Properties predicted by machine learning (not first-principles results):

Calculations on Pm-3n Mo3Si(110) on Fd-3m Ca2Ta2O7(110) with ML-r2SCAN+rVV10 with HSE06 band edges (remark: this method failed a lab check) yield a hole barrier of 2.55 eV.